crystal, symmetry, system, functional, workfunction [eV]
RbTiTe2, R-3m, (11-23) face, ML-DFT-r2SCAN, 3.06